1. LiLuSe2 [P63/mmc], absolute temperature 300 K: ML-r2SCAN+rVV10 heat capacity weighted anharmonic linewidth percent of frequency 4.2
2. Ba3SSe2 [Pnma], at 300 K: ML-r2SCAN+rVV10 heat capacity weighted anharmonic linewidth percent of frequency 1.5
3. WTiNb2O10 [Fddd], at 300 K: ML-r²SCAN heat capacity weighted anharmonic linewidth percent of frequency 4.5
4. Ca2Gd4Lu2BeO12 [P1], absolute temperature 300 K: ML-r²SCAN heat capacity weighted anharmonic linewidth percent of frequency 3.5
5. BaSrNb4N8 [P-31m], absolute temperature 300 K: ML-r²SCAN heat capacity weighted anharmonic linewidth percent of frequency 2.1
6. CaBr2 [P-62m], absolute temperature 300 K: ML-r2SCAN+rVV10 heat capacity weighted anharmonic linewidth percent of frequency 5.0
7. double perovskite LiLa2NbO6, absolute temperature 300 K: ML-r²SCAN heat capacity weighted anharmonic linewidth percent of frequency 5.1
8. BAlO3 [R32], absolute temperature 300 K: ML-r²SCAN heat capacity weighted anharmonic linewidth percent of frequency 0.7
9. Y2Cr3Fe2B4O17 [P212121], absolute temperature 300 K: ML-r2SCAN+U heat capacity weighted anharmonic linewidth percent of frequency 1.4
10. SrYAgS3 [Cmcm], absolute temperature 300 K: ML-r²SCAN heat capacity weighted anharmonic linewidth percent of frequency 4.2
11. BaMgHfSe4 [Pnma], at 300 K: ML-r²SCAN heat capacity weighted anharmonic linewidth percent of frequency 3.7
12. K2AgF6 [P21/c], at 300 K: ML-r2SCAN+U heat capacity weighted anharmonic linewidth percent of frequency 7.0
13. CdIr2Se4 [P-3m1], absolute temperature 300 K: ML-r²SCAN heat capacity weighted anharmonic linewidth percent of frequency 3.1
14. RaLaAgTe2Se [Cmcm], absolute temperature 300 K: ML-r2SCAN+rVV10 heat capacity weighted anharmonic linewidth percent of frequency 2.1
15. MgMo3W3Se6S6 [Pmc21], absolute temperature 300 K: ML-r2SCAN+rVV10 heat capacity weighted anharmonic linewidth percent of frequency 0.4
16. BiAsTiO6 [P312], absolute temperature 300 K: ML-r²SCAN heat capacity weighted anharmonic linewidth percent of frequency 3.2
17. Zn5Te4S [P3m1], at 300 K: ML-r²SCAN heat capacity weighted anharmonic linewidth percent of frequency 1.7
18. Rb2AgTaS4 [Fddd], absolute temperature 300 K: ML-r2SCAN+rVV10 heat capacity weighted anharmonic linewidth percent of frequency 7.0
19. Ca2Sb2S5 [P21/c], absolute temperature 300 K: ML-r2SCAN+rVV10 heat capacity weighted anharmonic linewidth percent of frequency 2.3
20. NaSr2AsF10 [P63/mmc], absolute temperature 300 K: ML-r²SCAN heat capacity weighted anharmonic linewidth percent of frequency 6.8
21. LaNd3Ga4O12 [P21/c], absolute temperature 300 K: ML-r2SCAN+U heat capacity weighted anharmonic linewidth percent of frequency 2.7
22. Li4SiO4 [P42/n], at 300 K: ML-r²SCAN heat capacity weighted anharmonic linewidth percent of frequency 2.0
23. Ca4In6O12S [I-43m], at 300 K: ML-r²SCAN heat capacity weighted anharmonic linewidth percent of frequency 2.0
24. LaSc2GaN4 [P-1], at 300 K: ML-r²SCAN heat capacity weighted anharmonic linewidth percent of frequency 2.4